To the reader: each result here is what a machine-learned model estimates the named functional would give, not a calculation or measurement. Some random noise has been added.

As for a complex of a vacancy left by a missing N atom and the Fe interstitial at nearest-neighbour separation in bulk hexagonal BN, the binding energy (neutral pair relative to its separate neutral parts, positive if bound) with ML-predicted HSE06 comes out at 4.4 eV.
ML-predicted HSE06 | the Sc-on-Mo substitution directly beside a single Mo vacancy in bulk 2H-MoS2 (remark: all defects neutral) | pair binding energy | about 0.4 eV
For the Cl_i defect trapped at the B monovacancy in BN (P63/mmc), ML-predicted HSE06 gives the neutral complex binding energy as about 4.7 eV.
In ML-predicted HSE06, the binding energy (energy released when two neutral defects form a neutral pair) associated with Ta at a site normally held by Ge and Br on the Si sublattice side by side in SiGe (F-43m) is about 1.2 eV.
The ML-predicted r2SCAN data give the interfacial segregation energy for one N atom in place of a host Si atom at the plane of contact between TiGa3 (relaxed from COD 1533859) and Si(001) (remark: an idealized interface) as about -2.02 eV.
